Machine-learning estimates, not calculations

{"formula": "alpha-Al₂O₃", "case": "complex of a cobalt interstitial defect and a silicon-on-aluminum substitution", "xc": "surrogate HSE06", "binding energy E_b for Fermi level at the valence band maximum (positive means attraction) [eV]": -1.1}
{"formula": "monoclinic HfO2", "sg": "P21/c", "case": "N on O's site next to interstitial Fe", "xc": "ML-HSE06", "binding energy E_b for (N_{O}-Feᵢ)[7+] from N_{O}[4+] + Feᵢ[3+] (positive means attraction) [eV]": -1.89}
{"formula": "beta-Ga₂O₃", "case": "complex of interstitial oxygen and a sulfur-on-oxygen substitution", "xc": "ML-predicted HSE06", "binding energy E_b for (S_{O}-Oᵢ)[4+] from S_{O}[4+] + Oᵢ[0] (positive means attraction) [eV]": 2.26}